Calculated results with some random noise added

approximate HSE06 gives migration of the H interstitial in zinc-blende InP (q=+1) a barrier to long-range migration in three dimensions of 0.6 eV.
approximate HSE06 gives a Ge-on-Al substitution complexed with a C-on-O substitution in sapphire (Al₂O₃) (remark: C_O–Ge_Al(+7) can rearrange into a lower defect; C_O–Ge_Al(+7) is lower with its parts further apart; C_O–Ge_Al(+7) may not be converged; the host may rearrange around C_O–Ge_Al(+7); C_O(+6) may not be converged) a binding energy Eb ((C_O–Ge_Al)••••••• formed from C_O•••••• + Ge_Al•, positive means attraction) of -3.43 eV.
approximate HSE06 predicts that the N interstitial complexed with a S-on-O substitution in monoclinic HfO₂ (remark: S_O–N_i(+3) can rearrange into a lower defect; S_O–N_i can rearrange into a lower defect; N_i can rearrange into a lower defect; a level of S_O–N_i may be missing) has a binding energy Eb ((S_O–Nᵢ)••• formed from S_O•• + Nᵢ•, positive means attraction) of 0.64 eV.
approximate HSE06 predicts that a F-on-O substitution complexed with an Al-on-Ga substitution in beta-Ga₂O₃ (#12) has a binding energy Eb (Fermi energy at mid-gap, positive means attraction) of 0.23 eV.
approximate HSE06 gives Si on Ga's site next to Si on Ga's site in CuAu-I ordered InGaAs2 (P-4m2) (an ordered alloy) (remark: Si_Ga–Si_Ga(+2) can rearrange into a lower defect) a binding energy Eb (Fermi energy at mid-gap, positive means attraction) of -0.13 eV.
approximate r2SCAN predicts that migration of the Sn interstitial in ordered zinc-blende Si₀.₅Ge₀.₅ (q=0) has a barrier to long-range migration in three dimensions of 1.06 eV.
approximate HSE06 predicts that Mg on Zn's site next to a vacancy of O in wurtzite ZnO (P63mc) has a binding energy Eb ((Mg_Zn–V_O)•• formed from Mg_Zn× + V_O••, positive means attraction) of -0.19 eV.
approximate HSE06 gives Au on Si's site next to Ga on Si's site in diamond cubic Si (Fd-3m) a binding energy Eb ((Au_Si–Ga_Si)× formed from Au_Si• + Ga_Si′, positive means attraction) of 1.31 eV.
approximate HSE06 predicts that the H interstitial complexed with a Ga-on-Cd substitution in zinc-blende CdTe has a charge-state transition level (+2/0) referenced to the VBM of 0.78 eV.
approximate HSE06 gives an Y-on-Zr substitution complexed with a N-on-O substitution in monoclinic ZrO₂ a binding energy Eb (neutral pair from neutral constituents, positive means attraction) of 1.86 eV.
approximate HSE06 predicts that Mg migration by the interstitial mechanism in C (Fd-3m) (diamond-cubic, charge +2) has a barrier to long-range migration in three dimensions of 2.52 eV.
approximate HSE06 predicts that a N-on-O substitution complexed with a Ga-on-Hf substitution in monoclinic ordered Hf₀.₅Zr₀.₅O₂ (#7) (an ordered alloy) has a charge-state transition level (+3/+2) referenced to the VBM of 2.17 eV.
approximate HSE06 predicts that the H interstitial complexed with a Si vacancy in tetragonal ZrSiO₄ (#141) (remark: the host may rearrange around v_Si–H_i(0)) has a charge-state transition level (0/-3) referenced to the VBM of 2.7 eV.
approximate HSE06 gives migration of the Ni interstitial in rhombohedral LaAlO₃ (q=+1, unpaired electrons: 1) a barrier to long-range migration in three dimensions of 2.07 eV.
approximate HSE06 predicts that a N-on-C substitution complexed with antisite C on the Si sublattice in 4H-SiC (#186) has a binding energy Eb ((C_Si–N_C)′ formed from C_Si× + N_C• + 2 e⁻, positive means attraction) of 1.11 eV.
approximate HSE06 gives an O vacancy complexed with a N-on-O substitution in cubic Sc₂O₃ (#206) (remark: N_O–v_O(+6) may not be converged) a binding energy Eb ((N_O–V_O)•••••• formed from N_O•••• + V_O••, positive means attraction) of -1.08 eV.